Machine-learning estimates for known or invented materials

Formula	Space group	System	Functional	Remark	Result
tetragonal Pd5USi2	I4/mmm	-	ML-DFT-PBEsol	-	bulk resistivity at room temperature 42 μΩ-cm
tetragonal Mn32ReMo3Sn4Cu24	I-42m	-	ML-DFT-r2SCAN	-	shear modulus G 54 GPa
amorphous Al54Te46 oxynitride with 14% N	-	-	ML-r2SCAN with HSE06's shift	a learned potential made the glass; this method failed a lab check	estimated Tauc gap energy E_T 3.6 eV
amorphous Nb0.48Ti0.28La0.24O2.12	-	-	ML-DFT-r2SCAN	a learned potential made the glass	DC dielectric constant 25
NbS2/PtTe2 monolayer junction	-	-	ML-r2SCAN+rVV10	-	unrelaxed work of adhesion 0.4 J/m^2
amorphous zirconium aluminum oxynitride (Zr0.59Al0.41O0.897N0.598)	-	-	ML-r2SCAN with HSE06's shift	a learned potential made the glass; this method failed a lab check	estimated Tauc gap energy E_T 3.5 eV
tetragonal RhNiSi2	P4mm	(0 0 1) surface plane	ML-DFT-r2SCAN	-	surface energy σ 1.7 J/m^2
La3Cd2FeAu8	P63/mmc	-	ML-DFT-r2SCAN	-	ΔE_f -0.6 eV/atom
RuGa/Si(100) metal-semiconductor junction, with C segregated at the interface	-	-	ML-r2SCAN with HSE06 band edges	this method failed a lab check	barrier height Φ_Bn 0.7 eV
SrZr0.75Ti0.25O3/LaGaO3 on KTa0.25Nb0.75O3(001)	-	-	an ML model of a dielectric-dependent hybrid+SOC	this method failed a lab check	barrier height for holes going from the first layer to the second layer -0.3 eV
bilayer As4Te3Se3	-	-	ML-r2SCAN+rVV10	this method failed a lab check	energy per unit area required to separate the layers 0.33 J/m^2
amorphous W0.38Si0.23In0.22Sn0.17O2.27	-	-	ML-r2SCAN+rVV10	a learned potential made the glass	gravimetric density 5.4 g/cm^3
In0.0625Al0.625Ga0.3125As/Al0.1875Ga0.8125As on AlAs(001)	-	-	ML-HSE06+SOC	this method failed a lab check	barrier height for holes going from the first layer to the second layer -0.2 eV
hexagonal HfN	P63/mmc	(10-10) surface plane	an ML model of the study of adsorption in HSE06 (starting from r2SCAN's structures)	-	HSE06 adsorption energy of CO -2.1 eV
hexagonal ScSmO2	P63/mmc	(11-22) surface plane	an ML model of the study of adsorption in HSE06+D4 (starting from r2SCAN+rVV10's structures)	-	CO adsorption energy (HSE06+D4) -2.6 eV
Cu3BiPo4	P-43m	(100) surface	ML-BEEF-vdW, on RPBE's structures	-	BEEF-vdW adsorption energy of CO -0.5 eV